Properties predicted by machine learning for possibly hypothetical materials (not calculations).

Task: estimate the ML-HSE result for orthorhombic Sn5K3Cl3F10 (space group Cmcm).
Answer: predicted VBM–CBM gap 4.07 eV

Task: estimate the ML-HSE result for tetragonal La2CBr (space group P-42_1m).
Answer: predicted VBM–CBM gap 0.00 eV